Estimated by a model fitted to DFT

Calculations on Al at the Mo position complexed with a vanadium interstitial defect in molybdenite (MoS2) (space group P63/mmc) with ML-HSE06 yield a binding energy Eb (Al(Mo) (q = -2) + vanadium(i) (q = +1) ⇌ (Al(Mo)-vanadium(i)) (q = -1), isolated defects minus complex) of 2.52 eV. Calculations on Ni on C's site next to P on C's site in cubic diamond (C) with surrogate HSE06 (remark: shallow levels aren't counted) yield a ε(0/-1) measured down from the conduction band edge of 2.6 eV. Calculations on oxygen-site phosphorus neighboring vanadium at an interstitial site in baddeleyite-type HfO2 with ML-HSE06 (remark: shallow levels aren't counted) yield a trap level E_t − E_v (0/1+) of 3.52 eV. Calculations on the indium vacancy beside silicon substituting for indium in InGaZnO4 (space group P2/m) (an ordered alloy) with surrogate HSE06 yield a binding energy when E_F lies at the conduction band's bottom of 1.53 eV. Calculations on As on O's site next to F on O's site in anatase TiO2 with ML-predicted HSE06 yield a binding energy for all-neutral constituents of 1.5 eV. Calculations on the +1 state of mobile interstitial P in WS2 (bulk 2H) with ML-r2SCAN yield a migration barrier of 0.96 eV. Calculations on an interstitial Fe atom adjacent to the Hf-on-Zr substitution in monoclinic ZrO2 with ML-predicted HSE06 yield a binding energy of the complex formed via Hf_Zr(0) + Fe_i(-1) → Hf_Zr–Fe_i(-1) of 0.09 eV. With ML-predicted HSE06, we obtain for a complex of a Na_Ge substitution and P substituting for O in α-quartz GeO2 (space group P3121) a pair binding energy at total charge 0 of 4.97 eV. With ML-estimated HSE06, we obtain for a single Br atom replacing Si as a nearest neighbour of Ga on the Si sublattice in 4H-SiC a binding energy (positive if they attract) (Br_Si(-1) + Ga_Si(-1) → Br_Si–Ga_Si(-2)) of -0.22 eV. Calculations on the Zn_Si-Ni_i complex in zircon, ZrSiO4 with ML-estimated HSE06 yield a complex binding energy, Zn_Si(-2) + Ni_i(0) → Zn_Si–Ni_i(-2) of 0.51 eV. Calculations on the first-neighbour pair formed by Se at a site normally held by As and a single Be interstitial in zinc-blende BAs with ML-predicted HSE06 (remark: shallow levels aren't counted) yield a +1/-1 charge-state transition energy above the VBM of 1.71 eV. Calculations on the 1NN complex of the I_O substitutional defect with the Cl interstitial in cuprite Cu2O with ML-predicted HSE06 (remark: shallow levels aren't counted) yield a transition level above valence band (+1/0) of 0.32 eV.